Machine-learning estimates, not calculations

zinc-blende SiGe (F-43m), C_{i}–Cu_{i}, alloy with ordered site occupancy / estimated hybrid DFT (HSE06) (remark: shallow levels aren't counted) / (+1/0) donor level above the valence band: 0.47 eV